Values estimated by a neural network for known or invented materials (not calculations):

## Ni3RhZr3 (No. 63)
ML-DFT (r2SCAN) results
imaginary part of the dielectric constant due to interband transitions at 1.25 eV: 38.6

## YP5 (P21/m), interstitial H, in the growth that favours it most
ML-r2SCAN with HSE06 band edges results
remark: further charges may be stable
formation energy E_f of the defect with charge -1 for a Fermi level at the top of the valence band: 2.61 eV

## La2Se5Zn2 (No. 164)
ML-r2SCAN+rVV10 shifted to the HSE06 gap results
refractive index at a wavelength of 589 nm: 2.89

## Ge3Nb2O10 (No. 15), neutral point defect V(O), under oxygen-rich conditions
ML-DFT (r2SCAN) results
unrelaxed formation energy E_f: 4.56 eV